# Neural-network predictions for materials that may not exist (not simulated directly)

ScRu2Sb (Fm-3m)
functional: ML-r²SCAN, from the Fermi surface
⟨ωp⟩: 0.97 eV

monolayer ZrSe2 on ZrSiTe
functional: ML-r²SCAN+rVV10
Wad (unrelaxed): 0.27 J/m2